Estimates, from a fitted model

# ML-estimated formation enthalpy [eV/atom]; ML-estimated volume modulus [GPa]; ML-estimated volume per atom [Å³]
SrMoCl6 is -1.7 20.9 25.8
FeI3 is -0.30 12.8 35.6
O2TiPb is -2.3 98 15.15
NS2 is 0.40 9.5 20.9
CeFeSi3 is -0.61 113 16.57
Sr(AlH4)2 is -0.24 28.2 11.57
SWO5 is -1.7 27.0 14.21
BiB is 0.45 86 20.4